These calculated values have been blurred a little, so none is exact.

Density functional theory with approximate HSE06 puts the Eb (positive means attraction) for neutral pair from neutral constituents for Mg on Al's site next to Zn on Al's site in α-Al2O3 (R-3c) at about -0.2 eV.
Using approximate HSE06, we find that the Eb (positive means attraction) for neutral pair from neutral constituents for a boron–tin defect pair (B_{Ga}–Sn_{Ga}) in zinc-blende GaAs (F-43m, cubic) is about -0.1 eV.
The approximate HSE06 result for the Eb (positive means attraction) for neutral pair from neutral constituents of an arsenic–carbon defect pair (As_{Si}–C_{Si}) in zinc-blende Si0.5Ge0.5 (F-43m, cubic, alloy with ordered site occupancy) (remark: C_Si(0) can rearrange into a lower defect) is -0.06 eV.
Property: Eb (positive means attraction) for neutral pair from neutral constituents; system: a boron–hydrogen defect pair (B_{C}–H_{i}) in 3C-SiC; approximate HSE06 value: 3.68 eV.
For a system consisting of a magnesium–vacancy defect pair (Mg_{Zn}–v_{In}) in InGaZnO4 (P2/m, monoclinic, alloy with ordered site occupancy) (remark: the host may rearrange around Mg_Zn–v_In(0); Mg_Zn–v_In can rearrange into a lower defect; the host may rearrange around v_In(0)), the approximate HSE06 Eb (positive means attraction) for neutral pair from neutral constituents is about 0.4 eV.
The approximate HSE06 data give the Eb (positive means attraction) for neutral pair from neutral constituents for Fe on Ga's site next to Ge on Ga's site in wurtzite GaN (P63mc) as about 1.70 eV.
In the approximate HSE06 description of a fluorine–titanium defect pair (F_{O}–Ti_{Hf}) in ordered Hf0.5Zr0.5O2 (Pc, monoclinic, alloy with ordered site occupancy), the Eb (positive means attraction) for neutral pair from neutral constituents is about 1.89 eV.
The entry for an aluminum–nitrogen defect pair (Al_{Si}–N_{O}) in HfSiO4 (I4_1/amd, tetragonal) records the approximate HSE06 Eb (positive means attraction) for neutral pair from neutral constituents as 1.28 eV.
In the case of N on O's site next to Ti on Ga's site in β-Ga2O3 (C2/m), the Eb (positive means attraction) for neutral pair from neutral constituents from approximate HSE06 is 1.61 eV.
The approximate HSE06 Eb (positive means attraction) for neutral pair from neutral constituents for an oxygen–vacancy defect pair (O_{S}–v_{S}) in 2H-WS2 (P6_3/mmc, hexagonal) is 0.1 eV.
